ML-r²SCAN predicts that AgPdCoO$_{4}$ (space group Cc) has a clamped-ion dielectric permittivity ε(∞) of 12.7.

ML-r2SCAN+U gives Ni$_{5}$P$_{6}$TeO$_{24}$ (space group Cmcm) a shear modulus of 58 GPa.

ML-r2SCAN+rVV10 with HSE06 band edges gives I-42d CuGaSe2(110) on Pnma LaScO3(001) a valence band offset E$_{v}$(CuGaSe$_{2}$) − E$_{v}$(LaScO$_{3}$) of 2.44 eV.

ML-GGA-PBEsol gives SrAu$_{9}$Sn$_{2}$ (space group R$\bar{3}$m) a shear modulus of 17.8 GPa.

ML-HSE06+D3 predicts that Sc$_{2}$HfS$_{5}$ (space group Cmcm) has a low-frequency dielectric constant of 15.0.

ML-r2SCAN, quasi-harmonic to first order predicts that Sr$_{4}$Al$_{3}$GaO$_{10}$ (space group Im$\bar{3}$m) has an average linear CTE at 300 K (r2SCAN) of 10.3 ppm/°C.

ML-HSE predicts that substitutional Cr on the Ga site (Cr$_\text{Ga}$) in wurtz-stannite AgCd$_{2}$GaS$_{4}$ (remark: further charges may be stable) has an ε(0/+1) − E$_{v}$ of 0.61 eV.

ML-DD-RSH-CAM gives substitutional Si on the Al site (Si$_\text{Al}$) in GaAl$_{3}$N$_{4}$ (space group Cm) (remark: further charges may be stable) an ε(0/+1) − E$_{v}$ of 5.69 eV.

ML-r²SCAN gives Ca$_{4}$As$_{4}$P$_{2}$N$_{12}$O (space group P2$_{1}$) (remark: without LO-TO splitting) a highest phonon wavenumber at q = 0 (without LO–TO splitting) of 1260 cm-1.

ML-r2SCAN+rVV10 with HSE06 band edges gives an In-site vacancy (V$_\text{In}$) in Ra$_{4}$In$_{2}$Te$_{2}$Se$_{5}$ (space group Pca2$_{1}$) (in the growth that favours it most) (remark: further charges may be stable) a defect formation energy at mid-gap of 1.55 eV.

ML-r²SCAN predicts that CrOsO$_{4}$ (space group Pnc2) has a clamped-ion dielectric permittivity ε(∞) of 12.5.

ML-r²SCAN gives a (113) slab of MgZr$_{5}$In$_{4}$ (space group P4/mmm) an E$_{vac}$ − E$_{F}$ of 3.98 eV.

ML-r²SCAN predicts that Ga$_{2}$Co$_{3}$Te$_{12}$Rh$_{3}$ (space group P4/mmm) has a shear modulus of 34.2 GPa.

ML-r2SCAN0 gives rhodium ruthenium fluoride (Rh₁₁RuF₃₆) (space group P1, #1) an estimated bandgap energy of 3.32 eV.

ML-r2SCAN with HSE06's shift gives aluminum lanthanum titanium oxide glass (La/(Al+La+Ti) = 0.24, Ti/(Al+La+Ti) = 0.17) (remark: a learned potential made the glass; this method failed a lab check) an estimated Tauc band gap of 4.62 eV.

ML-r²SCAN gives barium in tungsten at 700 K a ΔG$_{seg}$ (bulk → GB) of -3.07 eV.

ML-r²SCAN predicts that Zr$_{2}$Cu$_{3}$Ag (space group P4mm) has a plasma frequency ω$_{p}$ of 2.87 eV.

ML-r²SCAN gives Hg$_{3}$SrO$_{4}$ (space group P1) a low-frequency dielectric constant of 10.4.

ML-r2SCAN+rVV10 predicts that Ta$_{5}$Si$_{3}$ (110) [I4/mcm]/CaSe (100) [Fm$\bar{3}$m] (remark: this method failed a lab check) has an ideal work of separation of 1.36 J/m^2.

ML-HSE gives K4TlY3O8 (space group R-3m) a clamped-ion dielectric permittivity ε(∞) of 3.50.

an ML model of a dielectric-dependent hybrid + spin-orbit coupling predicts that a Sr$_{0.5}$Ca$_{0.5}$Zr$_{0.75}$Hf$_{0.25}$O$_{3}$/PbTiO$_{3}$ heterostructure, pseudomorphic on GdScO$_{3}$(001) (remark: this method failed a lab check) has a valence band offset E$_{v}$(Sr$_{0.5}$Ca$_{0.5}$Zr$_{0.75}$Hf$_{0.25}$O$_{3}$) − E$_{v}$(PbTiO$_{3}$) of -1.59 eV.

ML-r²SCAN gives the (110) surface of RaNb2O6 (space group Pbam) (from the bulk band edges) a valence band maximum below the vacuum level of 5.24 eV.

ML-r2SCAN+rVV10 with HSE06 band edges predicts that Fm-3m Pt(100) on I41/amd HfCO4(110) (remark: this method failed a lab check) has an E$_{c}$ − E$_{F}$ at the interface of 2.95 eV.

ML-r²SCAN predicts that AgAu$_{2}$S$_{3}$Cl (space group R$\bar{3}$) (remark: without LO-TO splitting) has a highest phonon wavenumber at q = 0 (without LO–TO splitting) of 369 cm-1.